Estimates for ideal, clean interfaces

Calculations on copper(111)/strontium fluoride (111) (fluorite type) with surrogate r2SCAN+rVV10 (remark: this method failed a lab check: a work of adhesion's change between two substrates) yield a W_sep of 0.4 J m⁻².
Calculations on a film of NdHg(110) on BaAg5(11-21) with surrogate r2SCAN+rVV10 yield a W_sep of 1.6 J m⁻².
With surrogate r2SCAN+rVV10, we obtain for P4/mmm TiAl(001) on Fm-3m ScS(100) a W_sep of 2.2 J m⁻².
With surrogate r2SCAN+rVV10, we obtain for a film of TaRuSb(110) on boron phosphide (110) a W_sep of 2.8 J m⁻².
With surrogate r2SCAN+rVV10, we obtain for a film of nickel arsenide (10-10) on dicalcium germanide (100) (remark: this method failed a lab check: work of separation) a W_sep of 1.7 J m⁻².
Calculations on zirconium(0001)/TiAl-terminated Ti3AlC(111) (antiperovskite type) with surrogate r2SCAN+rVV10 (remark: this method has passed no lab check, and failed one on pairs that react) yield a W_sep of 3.8 J m⁻².
With surrogate r2SCAN+rVV10, we obtain for a film of ruthenium dioxide (100) on Cu2SiSe3(010) (remark: this method failed a lab check: work of separation) a W_sep of 1.3 J m⁻².
Calculations on a film of copper germanide (100) on silicon ditelluride (0001) with surrogate r2SCAN+rVV10 yield a W_sep of 0.9 J m⁻².
With surrogate r2SCAN+rVV10, we obtain for a film of nickel disilicide (111) on hafnium diboride (0001) a W_sep of 4.2 J m⁻².
Calculations on a film of Pd3Sn(110) on osmium monosilicide (110) with surrogate r2SCAN+rVV10 (remark: this method failed a lab check: work of separation) yield a W_sep of 3.6 J m⁻².
With surrogate r2SCAN+rVV10, we obtain for a film of lead(111) on ruthenium dioxide (101) a W_sep of 1.2 J m⁻².
Calculations on I4/mmm Hf3Te2(001) on P-421c Pd4S(001) with surrogate r2SCAN+rVV10 yield a W_sep of 1.7 J m⁻².
Calculations on a film of lutetium monosulfide (100) on TmAu(110) with surrogate r2SCAN+rVV10 yield a W_sep of 1.6 J m⁻².
Calculations on Pnnm Pd2B(110) on Im-3m Fe(110) with surrogate r2SCAN+rVV10 yield a W_sep of 3.4 J m⁻².
With surrogate r2SCAN+rVV10, we obtain for a film of SrSn(001) on nickel antimonide (10-11) a W_sep of 1.6 J m⁻².
With surrogate r2SCAN+rVV10, we obtain for a film of Ca2Pt3O8(0001) on thallium(I) oxide (0001) a W_sep of 0.5 J m⁻².
Calculations on Pnma NiGe(101) on Cmcm NiB(111) with surrogate r2SCAN+rVV10 yield a W_sep of 3 J m⁻².
Calculations on I4/m Nb5Se4(110) on I4/mmm SrO2(001) with surrogate r2SCAN+rVV10 (remark: this method failed a lab check: work of separation) yield a W_sep of 2.2 J m⁻².
With surrogate r2SCAN+rVV10, we obtain for a film of tungsten mononitride (10-12) on tantalum dioxide (100) a W_sep of 2.2 J m⁻².
Calculations on Fm-3m YH2(110) on Pm-3m Ti3AlN(110) with surrogate r2SCAN+rVV10 yield a W_sep of 2.4 J m⁻².
Calculations on P21/c Ba2TiO4(010) on Pmc21 AlGaN2(010) [wurtzite (10-10)] with surrogate r2SCAN+rVV10 yield a W_sep of 1.2 J m⁻².
Calculations on a film of thorium monotelluride (110) on CaCd2P2(0001) with surrogate r2SCAN+rVV10 (remark: this method failed a lab check: work of separation) yield a W_sep of 1.2 J m⁻².
With surrogate r2SCAN+rVV10, we obtain for P63/mmc Zn(0001) on Fd-3m Si(100) (remark: this method failed a lab check: work of separation) a W_sep of 1.5 J m⁻².
Calculations on a film of Pt2Ge(10-10) on platinum(110) with surrogate r2SCAN+rVV10 yield a W_sep of 3.9 J m⁻².
Calculations on a film of selenium(10-10) on manganese telluride (10-12) with surrogate r2SCAN+rVV10 yield a W_sep of 0.6 J m⁻².
Calculations on a film of osmium(0001) on lead fluoride (111) with surrogate r2SCAN+rVV10 (remark: this method failed a lab check: work of separation) yield a W_sep of 0.9 J m⁻².
With surrogate r2SCAN+rVV10, we obtain for a film of CuAu(001) on Pd7Se4(010) a W_sep of 3 J m⁻².
Calculations on P63/mmc Nb2AlC(0001) on P63/mmc Ti(10-11) with surrogate r2SCAN+rVV10 yield a W_sep of 4.6 J m⁻².
Calculations on Pm-3m TmAu(110) on P6/mmm TaB2(10-11) with surrogate r2SCAN+rVV10 yield a W_sep of 2.7 J m⁻².
With surrogate r2SCAN+rVV10, we obtain for Immm Rb2PtS2(001) on Fm-3m ScN(100) a W_sep of 0.3 J m⁻².
With surrogate r2SCAN+rVV10, we obtain for a film of lanthanum dihydride (110) on Y2BiO2(101) a W_sep of 1.4 J m⁻².
With surrogate r2SCAN+rVV10, we obtain for a film of titanium disilicide (021) (Cmcm) on LaZn(110) a W_sep of 2.5 J m⁻².